Machine-learning estimates, not calculations

- HfO2 [Pca21], Nb_Hf-Ti_Hf pair: ML-predicted HSE06 complex binding energy for total charge +3 -0.06 eV
- cubic diamond (C), nearest-neighbor pair of an extra, interstitial Be atom and P substituting for C: surrogate HSE06 binding energy for P_C(0) + Be_i(0) → P_C–Be_i(0) 0.84 eV
- zinc-blende ZnS, F on S's site next to Y on Zn's site: estimated HSE06 binding energy (positive if they attract) (F_S(-1) + Y_Zn(-1) → F_S–Y_Zn(-2)) 1.32 eV
- HfZrO4 [Pc], tungsten at a hafnium site next to a Na_i interstitial, an ordered alloy: ML-HSE06 Fermi-level-dependent binding energy at the conduction band's bottom 1.07 eV
- silicon, nearest-neighbor pair of a nickel interstitial and a sulfur atom occupying a silicon site: ML-estimated HSE06 energy gain upon S_Si(+2) + Ni_i(0) → S_Si–Ni_i(+2) 0.05 eV
- cubic BN, substitutional Ca on the B site as a nearest neighbour of O occupying one N site: ML-HSE06 pair binding energy (Ca_B(-1) + O_N(0) → Ca_B–O_N(-1)) 2.24 eV
- α-Al2O3 [R-3c], substitutional As on the O site with one K atom in an interstitial position as its nearest neighbour: ML-estimated HSE06 binding energy of the +6 complex -1.33 eV
- 3C-SiC, complex of a C_Si substitution and a fluorine interstitial: estimated HSE06 binding energy of the pair in charge state -1 -0.1 eV
- B4 ZnO, nearest-neighbour configuration of a single Mn interstitial and the Te_O substitutional defect: estimated HSE06 binding energy with pair and constituents neutral 0.2 eV
- rutile TiO2, B on Ti's site next to F on O's site: estimated HSE06 complex binding energy for total charge +2 0.33 eV
- monoclinic ZrO2, I_O substitutional defect and the Ba_Zr substitutional defect side by side: ML-HSE06 binding energy at E_F = mid-gap 1.2 eV
- α-quartz SiO2, complex of the Na interstitial and one Li atom in an interstitial position at nearest-neighbour separation: estimated HSE06 equilibrium binding energy at the conduction band's bottom 0.17 eV
- alpha-SnO [P4/nmm], Y at a Sn site next to substitutional Zr on the Sn sublattice: ML-estimated HSE06 equilibrium binding energy at the conduction band's bottom 0.02 eV
- wurtzite GaN, one K atom in place of a host Ga atom as a nearest neighbour of a single Cu interstitial: ML-predicted HSE06 binding energy with the Fermi level at the conduction band's bottom 1.41 eV
- quartz-type GeO2, copper replacing a germanium atom paired with a chlorine atom at an interstitial site: ML-estimated HSE06 fixed-charge binding energy (q = -2) 2.97 eV
- β-Si3N4, Hf on Si's site next to interstitial C: ML-estimated HSE06 complex binding energy with E_F at the valence band's top 0.62 eV
- zinc-blende SiGe, Sb on Si's site next to interstitial Cu, an ordered alloy: surrogate HSE06 binding energy of the 0 complex 0.53 eV
- beta-Ga2O3 [C2/m], nearest-neighbor pair of interstitial nitrogen and interstitial chromium: surrogate HSE06 energy released by the reaction Cr_i(0) + N_i(-1) → Cr_i–N_i(-1) 0.94 eV
- zinc-blende GaSb [F-43m], one Zn atom in place of a host Ga atom immediately neighbouring W at a site normally held by Ga: surrogate HSE06 complex binding energy with E_F at the valence band's top 0.23 eV
- ceria (CeO2) [Fm-3m], P on Ce's site next to interstitial vanadium (V, which isn't a vacancy): estimated HSE06 pairing energy for (P_Ce-vanadium_i)⁻¹ formed from P_Ce⁻¹ + vanadium_i⁰ (energy released on pairing) 2.11 eV
- InGaZnO4 [P2/m], Ca on Zn's site next to Sn on In's site, an ordered alloy: estimated HSE06 charge-neutral pair binding energy 0.03 eV
- zinc-blende InP, C_P-Sc_In pair: ML-predicted HSE06 complex binding energy with E_F at the valence band's top 0 eV
- tetragonal SrTiO3, nearest-neighbour pair of Fe on the Ti sublattice and Ba on the Sr sublattice: ML-predicted HSE06 neutral complex dissociation energy -0.03 eV
- zinc-blende ZnSe, Al_Zn-V_Se pair: ML-HSE06 binding energy of the neutral pair 0.03 eV